formula, space group, functional, remark, result
Ru2CrGe, No. 123, ML-r²SCAN, -, bulk modulus B 241 GPa
GaAs0.125Sb0.875/Al0.4375Ga0.5625Sb on AlAs0.55Sb0.45(001), -, ML-HSE06 with spin–orbit coupling, this method failed a lab check, conduction band offset Ec(Al0.4375Ga0.5625Sb) − Ec(GaAs0.125Sb0.875) 0.12 eV
KBa3PbBi, No. 26, ML-r2SCAN+rVV10, -, mh* 1.01 m_e
Sc2ON, P63/mmc, ML-HSE06, -, estimated E_gap 0.00 eV